Properties predicted by machine learning for real and hypothetical materials

| Crystal | Symmetry | Case | Functional | Result |
|---|---|---|---|---|
| Cu3Co8Pd | #160 | - | ML-DFT-r2SCAN | N(E_F) 0.7 per eV per atom |
| Ce6In23Bi | #225 | - | ML-DFT-r2SCAN | mean atomic volume 27 Å³ per atom |
| Cr6SnO | #176 | - | ML-DFT-r2SCAN | Fermi-level spin polarization magnitude 1 % |
| Sc2Nb2Tc3Ni3O14 | #160 | - | ML-r2SCAN+U shifted to the HSE06 gap | optical anisotropy Δn in the long-wavelength limit 0.11 |
| AgMn3O6 | #14 | - | ML-r2SCAN shifted to the HSE06 gap | direct contribution to the absorption coefficient at 589 nm 3 per μm |
| Cu3MnS4 | R-3c | - | ML-DFT-r2SCAN | maximum local magnetic moment 3.0 μ_B |
| BAl(PO4)2 | #5 | 300 K | ML-DFT-r2SCAN | heat capacity at constant volume (C_v) 1.9 MJ/(m³ K) |
| CaMnO3 (010) [Pnma]/BP (110) [F-43m] junction | - | - | ML-r2SCAN+rVV10 | shortest interfacial contact distance 1.4 Å |